Estimates, from a fitted model

Columns: ML-estimated atomic volume Ω [Å^3]; ML-estimated formation energy [eV atom⁻¹]; ML-estimated thermal conductivity [W/(m K)]
CsTe3F13, 17.43, -2.26, 0.65
Ge0.2Si4.8Sc2Cr4, 13.93, -0.54, 5.4
Cs3CrC6N6, 22.1, -0.22, 1.39
InCu4BiPbO6, 14.49, -1.01, 1.00